# Approximate values from a learned model for known or invented materials

TiCu4ZnGa2 (P4/mmm); ML-r²SCAN; K_0 141 GPa
V2Zn2Ga (Cmcm); ML-r²SCAN; K_0 116 GPa
LaHfNb9N13 (P21/m, #11); ML-r²SCAN; K_0 255 GPa
SeMnOC2 (P3m1); ML-r²SCAN; K_0 18.7 GPa
Sr2GaSbTe5 (Cmc21, #36); ML-r2SCAN+D4; K_0 32.6 GPa
Nb4O9(O2) (P1); ML-r²SCAN; K_0 122 GPa
Cs4GeRuO6 (P-1, #2); ML-r2SCAN+U; K_0 30.9 GPa
Ba4Pd3Zn (Pmm2, #25); ML-r²SCAN; K_0 27.6 GPa
Zr5Te (P-62m, #189); ML-r²SCAN; K_0 100 GPa
Cs3AsAu4C25 (P-3m1, #164); ML-r²SCAN; K_0 85 GPa
La5Ge3 (P63/mcm, #193); ML-PBEsol; K_0 53 GPa
YbRhSO6 (C2/c); ML-r²SCAN; K_0 168 GPa
SrCuZrAs2 (P21/c); ML-r2SCAN+rVV10; K_0 74 GPa
Ta3TiIn8Au4 (I-4m2, #119); ML-r²SCAN; K_0 114 GPa
TlY2N3 (P-3m1, #164); ML-r²SCAN; K_0 148 GPa
Zr2Ni3 (C2/m, #12); ML-r2SCAN+rVV10; K_0 163 GPa
ScTiPd6 (P4/mmm, #123); ML-r²SCAN; K_0 178 GPa
Li18(TaO5)(TaO4)5 (P1, #1); ML-r2SCAN+rVV10; K_0 100 GPa
Sn(ONa)Br (C2/m, #12); ML-r2SCAN+rVV10; K_0 25.1 GPa
Ca5Si2N6 (P212121); ML-r²SCAN; K_0 102 GPa
MgLaON (Aea2, #41); ML-r²SCAN; K_0 122 GPa
Pd2AlO6 (Cmmm, #65); ML-r²SCAN; K_0 223 GPa
Al3Te2 (R-3m, #166); ML-r2SCAN+rVV10; K_0 33.2 GPa
Y4Zn2O (C2/m, #12); ML-r²SCAN; K_0 71 GPa
SnCuO3 (Pnma); ML-r²SCAN; K_0 177 GPa
Sc3SiC3 (Cmcm, #63); ML-r²SCAN; K_0 149 GPa
GeS (R-3m); ML-r²SCAN; K_0 24.1 GPa
Mg5Pd6 (P-1, #2); ML-r²SCAN; K_0 103 GPa
Sn8TeS7 (P31, #144); ML-r2SCAN+rVV10; K_0 24.4 GPa
Mn2CrTaO6 (R32, #155); ML-r2SCAN+U+rVV10; K_0 194 GPa
Li12Zr26N39 (P-3, #147); ML-r²SCAN; K_0 163 GPa
Be3SSe2 (Cmc21, #36); ML-r2SCAN+rVV10; K_0 86 GPa